BaAsAgSe3 (Cmcm, #63), (010) surface plane, from the bulk band edges; ML-HSE06; ionisation energy 5.04 eV
Zn2Ge3O8 (Pmn21, #31), (110) surface plane, from the bulk band edges; ML-HSE06; ionisation energy 8.74 eV
MgSiVO4 (Cmcm, #63), (111) surface plane, from the bulk band edges; ML-HSE06; ionisation energy 4.10 eV
Fr2Ni3S4 (Fmmm, #69), (111) surface plane, from the bulk band edges; ML-HSE06; ionisation energy 4.65 eV
Na4Cu3FeO8 (R-3m, #166), (10-14) surface plane, from the bulk band edges; ML-r²SCAN; ionisation energy 4.81 eV
PrSm3Si2O10 (C2/m, #12), (001) surface plane, from the bulk band edges; ML-r²SCAN (remark: 4f levels left out); ionisation energy 5.57 eV
silica (Pnma, #62), (001) surface plane, from the bulk band edges; ML-r²SCAN; ionisation energy 9.43 eV
antimony tribromide (R-3, #148), (32-51) surface plane, from the bulk band edges; ML-HSE06; ionisation energy 6.85 eV